Machine-learning estimates, not calculations

We ran ML-estimated HSE06 on the Se_Si substitutional defect in the first coordination shell of one Ga atom in place of a host Si atom in diamond cubic Si and found that its complex binding energy, Ga_Si(-1) + Se_Si(+1) → Ga_Si–Se_Si(0) is 0.99 eV.
When a vacancy of N next to interstitial F in wurtzite GaN is calculated with estimated HSE06, the energy gain upon v_N(+1) + F_i(+1) → v_N–F_i(+2) is 2.65 eV.
When Na replacing a Ga atom beside C substituting for Ga in β-Ga2O3 [C2/m] is calculated with estimated HSE06, the binding energy, neutral complex from neutral partners is 4.65 eV.
We ran surrogate HSE06 on the nearest-neighbour configuration of the Fe_Si substitutional defect and Ge substituting for Si in quartz (SiO2) [P3221] and found that its binding energy of the 0 complex is 0.06 eV.
When Ca replacing an In atom paired with a vacant Ga site in CuAu-type InGaAs2 (an ordered alloy) is calculated with surrogate HSE06, the binding energy (positive if they attract) (Ca_In(-1) + v_Ga(-1) + 2 h⁺ → Ca_In–v_Ga(0)) is 0.4 eV.
When K at an interstitial site next to the Ga_As substitutional defect in zinc-blende GaAs [F-43m] is calculated with ML-estimated HSE06 (remark: shallow levels aren't counted), the (+1/0) level measured from the valence band maximum is 0.2 eV.
We ran surrogate r2SCAN on F migration by the interstitial mechanism in Sc2O3 [Ia-3] (bixbyite, charge -1) and found that its migration barrier is 1.7 eV.
When Ta at a site normally held by In and Mg at a site normally held by In side by side in zinc-blende InP [F-43m] is calculated with ML-estimated HSE06, the binding energy for all-neutral constituents is 1.51 eV.